## Rh(111)/Ta3N5(011) interface
ML-r2SCAN+rVV10 with HSE06 band edges results
n-type Schottky barrier: 0.47 eV

## Na(110)/KCl(001) interface
ML-r2SCAN+rVV10 with HSE06 band edges results
n-type Schottky barrier: 1.28 eV

## Sn(100) on LaInO3(001) (orthorhombic perovskite structure)
ML-r2SCAN+rVV10 with HSE06 band edges results
n-type Schottky barrier: 1.35 eV

## CuAu(101)/BaO-terminated BaTiO3(001) interface
ML-r2SCAN+rVV10 with HSE06 band edges results
n-type Schottky barrier: 2.41 eV

## Ir(001)/Nb2O5(100) interface
ML-r2SCAN+rVV10 with HSE06 band edges results
n-type Schottky barrier: 0.94 eV

## NiAl(110)/Ta2O5(111) interface
ML-r2SCAN+rVV10 with HSE06 band edges results
n-type Schottky barrier: 0.85 eV

## Pt(001)/YAlO3(001) interface
ML-r2SCAN+rVV10 with HSE06 band edges results
n-type Schottky barrier: 4.24 eV

## Sb(0001)/Li2O(110) interface
ML-r2SCAN+rVV10 with HSE06 band edges results
n-type Schottky barrier: 4.51 eV

## AgMg(110)/Ta2O5(110) interface
ML-r2SCAN+rVV10 with HSE06 band edges results
n-type Schottky barrier: 0.84 eV

## Cu3Au(111)/tetragonal zirconia-structured HfO2(001) interface
ML-r2SCAN+rVV10 with HSE06 band edges results
n-type Schottky barrier: 1.81 eV

## Ag(111)/α-cristobalite-structured SiO2(111) interface
ML-r2SCAN+rVV10 with HSE06 band edges results
n-type Schottky barrier: 4.79 eV

## Pt3Sn(111)/CaF2(110) interface
ML-r2SCAN+rVV10 with HSE06 band edges results
n-type Schottky barrier: 4.92 eV